Source of all values: a machine-learned model estimating the named method's output, not calculations or measurements. Some random noise has been added.

In this work, the E$_{bind}$ (isolated defects minus complex) for neutral defects for the ($\mathrm{S_{i}}$ + $\mathrm{Ti_{i}}$) complex in ferroelectric orthorhombic HfO$_2$ at the ML-DFT-HSE06 level is about 4.98 eV.
Method: ML-DFT-HSE06; property: binding energy E_b for neutral pair from neutral constituents (positive if bound); structure: V_Hf-O_i in monoclinic HfO2; value: 3.5 eV.
We report the ML-DFT-HSE06 binding energy (positive if they attract) (between neutral defects) for a vacancy of S next to Hf on Mo's site in 2H-MoS2 (P63/mmc) as 0.76 eV.
The table lists the ML-DFT-HSE06 neutral-state binding energy for substitutional Zn on the W site adjacent to the Na_W substitutional defect in ML WSe2 as about 0.8 eV.
For Ta<sub>i</sub>–Hf<sub>In</sub> in InP, ML-DFT-HSE06 gives the complex binding energy (neutral pair from neutral constituents, positive means attraction) as 1.08 eV.
The ML-DFT-HSE06 binding energy (energy released on pairing) for neutral defects for the Bi-Se pair (Bi_O–Se_O) in bromellite (beryllium monoxide) is 0.50 eV.
As for a Sb_O-In_Y pair in cubic Y2O3, the binding energy of the complex (> 0 is attractive) for neutral pair from neutral constituents with ML-DFT-HSE06 comes out at 0.61 eV.
The predicted pairing energy for neutral defects (positive = bound) for Bi on B's site next to Sn on B's site in BN (F-43m), using ML-DFT-HSE06, is about -0.23 eV.
